# Properties predicted by machine learning for materials that may not exist

compound  symmetry  case  theory  remark  result
NaMg2Al2PTe4  P21  V on Te's site, in the growth that favours it most  ML-r2SCAN with HSE06 band edges  further charges may be stable  defect formation energy with EF halfway between the VBM and CBM 2.65 eV
weberite F7InMgNa2  -  neutral fluorine vacancy, F-rich growth conditions  ML-DFT (r2SCAN)  -  formation energy 5.30 eV